Surrogate-model predictions

Task: estimate the estimated HSE result for an aluminum-on-hafnium substitution adjacent to a strontium-on-hafnium substitution in polar orthorhombic hafnium dioxide (Pca2<sub>1</sub>).
Answer: binding energy E<sub>b</sub> ((Al<sub>Hf</sub>-Sr<sub>Hf</sub>)[-1] formed from Al<sub>Hf</sub>[-1] + Sr<sub>Hf</sub>[0], positive means attraction) 1.49 eV

Q: What does ML-estimated HSE give for a lanthanum-on-zinc substitution adjacent to a lithium-on-gallium substitution in indium gallium zinc oxide (InGaZnO<sub>4</sub>) (P2/m) (chemically ordered alloy)?
A: The binding energy E<sub>b</sub> (n-type limit, E<sub>F</sub> = E<sub>c</sub>, positive means attraction) is 0.95 eV.

Q: What does ML-HSE give for an arsenic-on-nitrogen substitution adjacent to a sodium-on-aluminum substitution in aluminium nitride (AlN)?
A: The binding energy E<sub>b</sub> ((As<sub>N</sub>-Na<sub>Al</sub>)[+2] formed from As<sub>N</sub>[+2] + Na<sub>Al</sub>[0], positive means attraction) is 4 eV.

Task: estimate the ML-estimated HSE result for a fluorine-on-oxygen substitution adjacent to the carbon interstitial in α-quartz germanium oxide (P3<sub>1</sub>21).
Answer: binding energy E<sub>b</sub> ((F<sub>O</sub>-C<sub>i</sub>)[+3] formed from F<sub>O</sub>[+1] + C<sub>i</sub>[+2], positive means attraction) -0.99 eV